Surrogate-model predictions for real and hypothetical materials (not calculations).

formula	symmetry	theory	heat of formation [eV per atom]
intermetallic Au12IrIn3	P4/mmm, #123	ML-r²SCAN	0.0